These calculated values have been blurred a little, so none is exact

GaSb, Fe on the Ga site paired with a Ga vacancy in charge state -3, zinc-blende, unpaired electrons: 5 by approximate r2SCAN -> migration enthalpy (in all three dimensions) 1.25 eV
wurtzite AlN (space group P63mc), substitutional C on the N site and Sc occupying one Al site on neighbouring sites by approximate HSE06 -> binding energy (positive if they attract) (C_N(-1) + Sc_Al(0) → C_N–Sc_Al(-1)) 0.38 eV
m-HfO2, nearest-neighbor pair of a H_i interstitial and a N atom occupying an O site by approximate HSE06 (remark: the host may rearrange around N_O–H_i(+5); N_O–H_i(+5) may not be converged) -> fixed-charge binding energy (q = +5) -0.55 eV
SiC (space group F-43m), vacancy-assisted O on C sites (with V_C) carrying total charge +2, 3C by approximate r2SCAN -> diffusion barrier (in all three dimensions) 5.24 eV
α-GaN, Cd_Ga-Si_Ga complex by approximate HSE06 -> binding energy in the neutral charge state 3.4 eV
α-quartz SiO2 (space group P3221), C at an O site by approximate HSE06 -> ε(0/-1) referenced to the valence band edge 5.5 eV
ZrSiO4 (space group I41/amd), La_Zr-P_Si pair by approximate HSE06 -> binding energy (positive if they attract) (La_Zr(-1) + P_Si(-1) → La_Zr–P_Si(-2)) 0.57 eV
crystalline InGaZnO4, with Ga and Zn ordered in rows, Hf_In-V_Ga complex by approximate HSE06 (remark: Hf_In–v_Ga(+2) can rearrange into a lower defect; the host may rearrange around Hf_In–v_Ga(+2); the host may rearrange around Hf_In–v_Ga(+1); Hf_In–v_Ga can rearrange into a lower defect) -> thermodynamic +2/+1 level above the valence band 0.57 eV
α-Al2O3 (space group R-3c), complex of C replacing an Al atom and Zn on the Al site by approximate HSE06 -> pair binding energy (C_Al(+2) + Zn_Al(+1) → C_Al–Zn_Al(+3)) 0.49 eV
C (space group Fd-3m), one P atom in place of a host C atom immediately neighbouring one S atom in place of a host C atom by approximate HSE06 -> transition level above valence band (+2/+1) 2.12 eV
β-Ga2O3, Ge_Ga-Hf_Ga pair by approximate HSE06 (remark: at or just beyond a band edge in HSE06) -> +2/0 charge-state transition energy above the VBM 4.6 eV
diamond cubic Si (space group Fd-3m), In_Si-V_Si complex by approximate HSE06 -> binding energy of the -1 complex 1.61 eV